Surrogate-model predictions for known or invented materials (not simulated directly).

We ran ML-r2SCAN+rVV10 shifted to the HSE06 gap on BrCl3Zn2 (#25) and found that its refractive index at 589 nm (along c) is 1.9.

When HI2Na3O6PtS2 (#36) is calculated with ML-r2SCAN shifted to the HSE06 gap, the refractive index at 589 nm (along c) is 2.0.